# Machine-learning estimates for real and hypothetical materials

At the ML-r2SCAN+rVV10 level, Ra₂TeBi₂ [No. 36] shows a hole effective mass of 0.62 m₀. According to ML-BEEF-vdW, on RPBE's structures, Co₄Ag₃Ge(110) [No. 123] has a HCOO adsorption energy (BEEF-vdW) of -1.20 eV.